Estimated by a model fitted to DFT

formula & theory & remark & result \\
\hline
tetragonal CuGaSe2(101)/cubic ZnSe(110) stack & ML-predicted r²SCAN+rVV10 & - & work of interfacial separation 0.34 J/m2 \\
Pm-3n Nb3Ge(100) on Pm-3m HfRu(100) & ML-predicted r²SCAN+rVV10 & - & work of interfacial separation 5.09 J/m2 \\
Fm-3m PtIn2(111) on Fm-3m Co2FeAl(111) & ML-predicted r²SCAN+rVV10 & - & work of interfacial separation 2.56 J/m2 \\
hexagonal Co(0001)/cubic ZrB12(111) stack & ML-predicted r²SCAN+rVV10 & - & work of interfacial separation 5.54 J/m2 \\
rhombohedral PdCoO2(01-12)/hexagonal Mg(10-11) stack & ML-predicted r²SCAN+rVV10 & - & work of interfacial separation 2.75 J/m2 \\
I4/mmm Ba2ZrO4(001) on Pnma SrCaGe(001) & ML-predicted r²SCAN+rVV10 & - & work of interfacial separation 0.75 J/m2 \\
cubic BaS(100)/orthorhombic SrIn2O4(001) stack & ML-predicted r²SCAN+rVV10 & - & work of interfacial separation 0.88 J/m2 \\
cubic Mo3Ge(111)/rhombohedral Bi2Se3(0001) stack & ML-predicted r²SCAN+rVV10 & this method failed a lab check: work of separation & work of interfacial separation 2.34 J/m2 \\
Ca(111)/MoO2(−101) interface & ML-predicted r²SCAN+rVV10 & this method has passed no lab check, and failed one on pairs that react & work of separation (WoS) 3.02 J/m2 \\
hexagonal RhTe(10-10)/tetragonal BaZrN2(001) stack & ML-predicted r²SCAN+rVV10 & this method failed a lab check: work of separation & work of interfacial separation 0.64 J/m2 \\
C2/m Lu2Si2O7(110) on I-42d CuGaSe2(101) & ML-predicted r²SCAN+rVV10 & - & work of interfacial separation 0.48 J/m2 \\
Al(001) on MgF2(101) (rutile structure) & ML-predicted r²SCAN+rVV10 & this method failed a lab check: a work of adhesion's change between two substrates & work of separation (WoS) 0.34 J/m2 \\